MgReF$_6$ [Pbca] by ML-r²SCAN+U -> vib. free energy (200 K) 43 meV atom⁻¹
La$_5$InCu$_3$AgSe$_3$S$_8$ [P$\bar{1}$] by ML-r2SCAN meta-GGA -> vib. free energy (200 K) 1 meV atom⁻¹
Ti$_2$Fe$_3$Sb$_2$ [R3m] by ML-r2SCAN meta-GGA -> vib. free energy (200 K) 24 meV atom⁻¹
Sr$_3$Te$_2$O$_9$ [P6$_3$/mmc] by ML-r2SCAN meta-GGA -> vib. free energy (200 K) 49 meV atom⁻¹